Estimates, from a fitted model

# ML-estimated bulk modulus [gigapascals]; ML-estimated formation enthalpy [eV/atom]; ML-estimated thermal conductivity k [W/(m K)]; ML-estimated Debye temperature Θ_D [K]; ML-estimated atomic volume [Å³]
Sr₃Mo₀.₂₅W₀.₇₅NbO₈.₅ [#166], 99, -3.00, 1.2, 390, 13.48
In₄Sb₂Se₉, 28.3, -0.47, 0.70, 180, 26.9
Si₃AsP₂, 32.9, -0.30, 15, 340, 21.1
Ru2Bi, 172, 0.22, 7.5, 220, 17.32
BaVMnP₂O₉, 73, -2.74, 2.1, 420, 12.94
YbPPt₃, 177, -1.01, 9, 210, 16.52
Ta0.9W0.1, 207, -0.03, 41, 270, 17.85
Ta₂TlC (tantalum thallium carbide) [#194], 190, -0.34, 25, 280, 15.68